Estimates for ideal, clean interfaces

According to estimated r2SCAN+rVV10, an orthorhombic InGaN2(100) [wurtzite (11-20)]/tetragonal MgAs4(100) junction has a W_sep of 1.14 J m-2.

According to estimated r2SCAN+rVV10, Ca(111) on In2O3(0001) (corundum structure) (remark: this method failed a lab check: a work of adhesion's change between two substrates) has a W_sep of 3.03 J m-2.

According to estimated r2SCAN+rVV10, a perovskite KMgH3(100)/defect chalcopyrite ZnAl2Se4(001) junction has a W_sep of 1.11 J m-2.

According to estimated r2SCAN+rVV10, P63/mmc MoSe2(0001) on Fm-3m K2PtCl6(111) has a W_sep of 0.26 J m-2.

According to estimated r2SCAN+rVV10, a cubic HfN(100)/trigonal SnSe2(0001) junction (remark: this method failed a lab check: work of separation) has a W_sep of 1.79 J m-2.

At the estimated r2SCAN+rVV10 level, a rhombohedral LiPb(11-20)/1:2 ordered perovskite Ba3MgNb2O9(11-20) junction (remark: this method failed a lab check: work of separation) shows a W_sep of 0.85 J m-2.

According to estimated r2SCAN+rVV10, a cubic ZrB12(100)/hexagonal Mg(0001) junction has a W_sep of 2.47 J m-2.

According to estimated r2SCAN+rVV10, a rutile IrO2(101)/tetragonal V5Si3(101) junction has a W_sep of 5.05 J m-2.